Estimates for ideal, clean interfaces

formula & method & remark & result \\
\hline
Ti(0001) on ZrC(110) (rock salt structure) & ML-r2SCAN+rVV10 & this method has passed no lab check, and failed one on pairs that react & work of separation (WoS) 4.89 J/m² \\
NbB(111) with a Mg(0001) overlayer & ML-r2SCAN+rVV10 & this method has passed no lab check, and failed one on pairs that react & work of separation (WoS) 2.52 J/m² \\
rutile-type TiO$_{2}$(101) with a Cd(0001) overlayer & ML-r2SCAN+rVV10 & this method failed a lab check: a work of adhesion's change between two substrates & work of separation (WoS) 0.58 J/m² \\
C15 MgCu$_{2}$(111) on top of hexagonal WS$_{2}$(0001) & ML-r2SCAN+rVV10 & this method failed a lab check: work of separation & work of interfacial separation 0.84 J/m² \\
hexagonal Nb$_{3}$Se$_{4}$(11$\bar{2}$0) on top of trigonal Co$_{2}$AlSi$_{2}$(0001) & ML-r2SCAN+rVV10 & - & work of interfacial separation 0.79 J/m² \\
P63/mmc V2AlC(0001) on P63/mcm Nb5N6(0001) & ML-r2SCAN+rVV10 & - & work of interfacial separation 2.24 J/m² \\
hexagonal V$_{2}$AlC(0001) on top of orthorhombic SrSn(001) & ML-r2SCAN+rVV10 & - & work of interfacial separation 2.1 J/m² \\
cubic ScS(100) on top of tetragonal Si$_{3}$Ge(110) [diamond structure (100)] & ML-r2SCAN+rVV10 & this method failed a lab check: work of separation & work of interfacial separation 1.19 J/m² \\
bcc Li(100) on top of orthorhombic FeAl$_{6}$(111) & ML-r2SCAN+rVV10 & - & work of interfacial separation 1.74 J/m² \\
λ-LaBO$_{3}$(011) on top of monoclinic SrGa$_{4}$O$_{7}$(100) & ML-r2SCAN+rVV10 & - & work of interfacial separation 1.84 J/m² \\
rhombohedral B(10$\bar{1}$1) on top of hexagonal AgCoO$_{2}$(0001) & ML-r2SCAN+rVV10 & - & work of interfacial separation 2.24 J/m² \\
B2 TiRe(100) on top of rhombohedral CsGeI$_{3}$(11$\bar{2}$0) & ML-r2SCAN+rVV10 & this method failed a lab check: work of separation & work of interfacial separation 1.85 J/m² \\
β-gallia-type Ga$_{2}$O$_{3}$(100) with a Ce(111) overlayer & ML-r2SCAN+rVV10 & this method failed a lab check: a work of adhesion's change between two substrates & work of separation (WoS) 1.53 J/m² \\
Pnnm Pd2B(101) on I41md TaP(101) & ML-r2SCAN+rVV10 & - & work of interfacial separation 2.87 J/m² \\
hexagonal PtSb(10$\bar{1}$1) on top of cubic ScPd$_{3}$(100) & ML-r2SCAN+rVV10 & - & work of interfacial separation 3.03 J/m² \\
tetragonal TiAl$_{3}$(101) on top of enargite Cu$_{3}$AsS$_{4}$(010) & ML-r2SCAN+rVV10 & this method failed a lab check: work of separation & work of interfacial separation 2.71 J/m² \\
Be(0001) on Mo-ended Mo3Si(001) (A15 structure) & ML-r2SCAN+rVV10 & this method has passed no lab check, and failed one on pairs that react & work of separation (WoS) 3.26 J/m² \\
tetragonal TiAl(110) on top of cubic MgTe$_{2}$(110) & ML-r2SCAN+rVV10 & this method failed a lab check: work of separation & work of interfacial separation 1.84 J/m² \\
orthorhombic YSi(111) on top of hexagonal PtSb(10$\bar{1}$0) & ML-r2SCAN+rVV10 & - & work of interfacial separation 1.54 J/m² \\
monoclinic V$_{2}$O$_{5}$(001) on top of rhombohedral KPrS$_{2}$(0001) & ML-r2SCAN+rVV10 & - & work of interfacial separation 0.65 J/m² \\
vacancy-ordered double perovskite Cs$_{2}$ZrCl$_{6}$(100) on top of rhombohedral AgScO$_{2}$(01$\bar{1}$2) & ML-r2SCAN+rVV10 & - & work of interfacial separation 0.23 J/m² \\
cubic ScPtSb(110) on top of cubic NaCl(110) & ML-r2SCAN+rVV10 & - & work of interfacial separation 0.51 J/m² \\
Ga-terminated Ti$_{2}$GaC(0001) with a Ca(111) overlayer & ML-r2SCAN+rVV10 & this method has passed no lab check, and failed one on pairs that react & work of separation (WoS) 2.01 J/m² \\
rhombohedral PdCoO$_{2}$(01$\bar{1}$2) on top of hexagonal SrP(10$\bar{1}$0) & ML-r2SCAN+rVV10 & this method failed a lab check: work of separation & work of interfacial separation 1.79 J/m² \\